crystal & symmetry & case & functional & remark & result \\
\hline
Pt (111) on andalusite-type Al2SiO5 (001) & - & - & ML-r²SCAN+rVV10 with HSE06 band edges & - & electron Schottky barrier 4.39 eV \\
RbCuZrTe3 & Cmcm & Zr vacancy & ML-DFT-HSE06 & further charges may be stable & (0/1−) acceptor level above the valence band 0.01 eV \\
Li in Co at 600 K & - & - & ML-DFT-r2SCAN & - & intergranular segregation free energy -0.24 eV \\
Pbcm CaNb2O4(010) on R-3m RbDyS2(10-14) & - & - & ML-r²SCAN+rVV10 with HSE06 band edges & 4f levels left out & barrier height for holes going from the film to the substrate 2.97 eV \\
Co3PdTe8(101) & C2/m & - & ML-r²SCAN+rVV10 & - & E_vac − EF 4.97 eV \\
Ra2As2S6(0001) & P-3m1 & - & ML-r²SCAN+rVV10 & - & E_surf 0.25 J/m2 \\
amorphous Ti60O16Cu19C5 & - & - & ML-DFT-r2SCAN & a learned potential made the glass; the modulus is about 15% above a fully relaxed glass's & elastic modulus (E) 125 GPa \\
In0.45Ga0.28Si0.27Ox glass & - & - & ML-r²SCAN+rVV10 & a learned potential made the glass & formation energy -2.19 eV per atom \\